According to ML-r²SCAN+U and HSE06, SrNi2Ti2O7 in Fmm2, No. 42 has a static dielectric constant κ of 28.
At the ML-r2SCAN level, SnSi3 in P-3, No. 147 shows a heat of formation of 0.1 eV per atom.
According to ML-r2SCAN, MoCu12 in Im-3, No. 204 has a heat of formation of 0.1 eV per atom.
At the ML-r2SCAN level, KHCrO4 in P6_3, No. 173 shows a shear modulus of elasticity of 12 GPa.